A fitted model's guesses for materials that may not exist (not calculations)

Compound & Space group & Theory & Mean phonon frequency [cm-1] \\
\hline
SrV₃Co₄O₁₂ & Im3̄, no. 204 & ML-r2SCAN+U & 362 \\
MgCdVS₄ & Imma, no. 74 & ML-r2SCAN & 215 \\
CaPt & Cmcm, no. 63 & ML-r2SCAN & 123 \\
Sr₂PrO₃At & I4/m, no. 87 & ML-r2SCAN+U+rVV10 & 216 \\